Estimated by a model fitted to DFT

Within ML-estimated HSE06, B on the Al sublattice immediately neighbouring the Cu_i defect in θ-Al2O3 (remark: shallow levels aren't counted) is found to have a +1/-1 ionization level above the VBM of 5.69 eV.